A fitted model's guesses for materials that may not exist

Task: estimate the ML-r²SCAN+rVV10 result for monoclinic AgHAs2O6 in C2/c.
Answer: hole effective mass m_h* 6.5 m0

Task: estimate the ML-r²SCAN with HSE06 band edges result for a NbN/GaN(0001) Schottky junction (remark: this method failed a lab check).
Answer: electron injection barrier 0.96 eV

Q: What does ML-r2SCAN give for the Re3Ta/a-HfO2 interface, with 4.5 interfacial O atoms per nm² (remark: a learned potential made the glass; this method failed a lab check)?
A: The effective gate work function φ_m,eff is 4.30 eV.

Q: What does ML-HSE06 give for a (110) slab of tetragonal Ga2SnTe in I-42d (from the bulk band edges)?
A: The VBM depth below vacuum is 4.73 eV.

Task: estimate the ML-HSE06 result for a (100) slab of tetragonal Sc2NiO4 in P42/ncm (from the bulk band edges).
Answer: VBM depth below vacuum 6.55 eV

Task: estimate the ML-r2SCAN result for Co0.76Ge0.02Sb0.22 metallic glass (remark: a learned potential made the glass).
Answer: energy of formation from the elements 0.14 eV atom⁻¹

Task: estimate the ML-HSE06 result for tetragonal La2Ti2O5S2 in I4/mmm.
Answer: clamped-ion dielectric permittivity ε(∞) 5.60

Task: estimate the ML-r2SCAN result for monoclinic Y3HfTaInO10 in P2.
Answer: hole effective mass m_h* 8.1 m0